ML-r2SCAN+rVV10 predicts that V<sub>2</sub>Pb<sub>2</sub>Sr<sub>7</sub>N<sub>6</sub> (#12) has an ε″(633 nm) of 6.7. ML-DFT (r2SCAN) predicts that BeZn<sub>3</sub>Hf<sub>2</sub> (#25) has an ε″(633 nm) of 14.7. ML-DFT (r2SCAN) gives SnCo<sub>2</sub>Fe<sub>2</sub>Ge (#11) an ε″(633 nm) of 20.6. ML-DFT (r2SCAN) predicts that RuMn<sub>3</sub>V<sub>4</sub> (#47) has an ε″(633 nm) of 21.9. ML-DFT (r2SCAN) gives Pd<sub>9</sub>Sc<sub>2</sub>Sr (#166) an ε″(633 nm) of 22.5. ML-DFT (r2SCAN) predicts that La2Li3PtSn4 (P-4m2) has an ε″(633 nm) of 17.8. ML-DFT (r2SCAN) predicts that CoMn<sub>3</sub>Nb<sub>2</sub> (#194) has an ε″(633 nm) of 31.5. ML-DFT (r2SCAN) gives Be<sub>12</sub>Cu<sub>7</sub>Sr<sub>2</sub> (#147) an ε″(633 nm) of 12.8. ML-DFT (r2SCAN) gives Ni<sub>7</sub>La<sub>4</sub>Si<sub>6</sub> (#229) an ε″(633 nm) of 17.7. ML-DFT (r2SCAN) gives YPd7Au4 (P-1) an ε″(633 nm) of 19.4. ML-DFT (r2SCAN) predicts that Fe<sub>3</sub>VHf<sub>2</sub> (#166) has an ε″(633 nm) of 30.2. ML-DFT (r2SCAN) gives AuIn<sub>4</sub>Mg<sub>16</sub>N<sub>3</sub> (#12) an ε″(633 nm) of 26.5. ML-DFT (r2SCAN) gives ThAlB4 (Cmmm) an ε″(633 nm) of 14.6. ML-DFT (r2SCAN) predicts that La<sub>2</sub>Y<sub>39</sub>Co<sub>6</sub>SbRh<sub>2</sub> (#127) has an ε″(633 nm) of 18.1. ML-DFT (r2SCAN) gives Pd<sub>5</sub>CuAg<sub>2</sub> (#55) an ε″(633 nm) of 15.8. ML-DFT (r2SCAN) gives Mn2TaZn (I4/mmm) an ε″(633 nm) of 25.1. ML-DFT (r2SCAN) gives CuNi<sub>2</sub>Mo (#62) an ε″(633 nm) of 39.2. ML-DFT (r2SCAN) predicts that Fe<sub>2</sub>RhCa<sub>3</sub> (#62) has an ε″(633 nm) of 14.8. ML-r2SCAN+rVV10 predicts that ZnTiBaAs<sub>3</sub> (#11) has an ε″(633 nm) of 10.3. ML-DFT (r2SCAN) predicts that FeSnAu9 (Cmc21) has an ε″(633 nm) of 18.2. ML-DFT (r2SCAN) predicts that Rh<sub>2</sub>Pt<sub>2</sub>InB (#123) has an ε″(633 nm) of 33.2. ML-DFT (r2SCAN) gives Fe<sub>9</sub>Mn<sub>9</sub>Ba<sub>2</sub>Si<sub>4</sub> (#216) an ε″(633 nm) of 19.6. ML-DFT (r2SCAN) predicts that Pt<sub>3</sub>Sr<sub>2</sub>GeSi<sub>4</sub> (#115) has an ε″(633 nm) of 15.3. ML-DFT (r2SCAN) gives CuPdRhSc (#12) an ε″(633 nm) of 26.1.